Values estimated by a neural network for known or invented materials (not first-principles results)

Crystal, Space group, Functional, Estimated Eg^dir (with SOC) [eV]
As2NaPZn4, #123, ML-HSE06, 0.71